Machine-learning estimates, not calculations

Within ML-r²SCAN+rVV10, ZrSe3 (001) covered by Cu2SiSe3 (010) is found to have a work of separation of 0.3 J/m2.
a Ga (010) coating on YSi (111) (CrB type) was studied in ML-r²SCAN+rVV10 (remark: this method has passed no lab check, and failed one on pairs that react), where its work of separation equals 1.8 J/m2.
Within ML-r²SCAN+rVV10, Ti6O (10-10) covered by ErMg (111) is found to have a work of separation of 3.2 J/m2.
Within ML-r²SCAN+rVV10, I41/amd Sn(110) on Cc Cu2SnS3(010) (remark: this method failed a lab check: work of separation) is found to have a work of separation of 1 J/m2.
SiC (100) (F-43m) covered by NbAs (001) was studied in ML-r²SCAN+rVV10 (remark: this method failed a lab check: work of separation), where its work of separation equals 5.3 J/m2.
Within ML-r²SCAN+rVV10, WB (001) covered by Ni2B (101) is found to have a work of separation of 4.6 J/m2.
Within ML-r²SCAN+rVV10, NbRu (111) covered by Ru4Si3 (001) is found to have a work of separation of 5.3 J/m2.
Within ML-r²SCAN+rVV10, K(110) on TiAl-ended Ti3AlN(001) (antiperovskite structure) (remark: this method has passed no lab check, and failed one on pairs that react) is found to have a work of separation of 0.8 J/m2.
Nb5Te4 (110) covered by Ti2N (110) was studied in ML-r²SCAN+rVV10, where its work of separation equals 2.3 J/m2.
a Rh (001) coating on Mo-terminated SrMoO3 (001) (cubic perovskite type) was studied in ML-r²SCAN+rVV10 (remark: this method has passed no lab check, and failed one on pairs that react), where its work of separation equals 3 J/m2.
GaO2H (100) covered by cubic GeTe (100) was studied in ML-r²SCAN+rVV10, where its work of separation equals 0.3 J/m2.
P-3m1 NiTe2(0001) on P63/mmc ZrNi3(0001) was studied in ML-r²SCAN+rVV10, where its work of separation equals 2.2 J/m2.
Pt2Si3 (0001) covered by TaP (101) was studied in ML-r²SCAN+rVV10, where its work of separation equals 2.7 J/m2.
Within ML-r²SCAN+rVV10, Re (0001) covered by Ti (0001) is found to have a work of separation of 5.6 J/m2.
P4/mmm CoPt(100) on Fd-3m YIr2(100) was studied in ML-r²SCAN+rVV10, where its work of separation equals 4.2 J/m2.
Mo(110) on LaB6(111) (calcium hexaboride structure) was studied in ML-r²SCAN+rVV10 (remark: this method has passed no lab check, and failed one on pairs that react), where its work of separation equals 3.3 J/m2.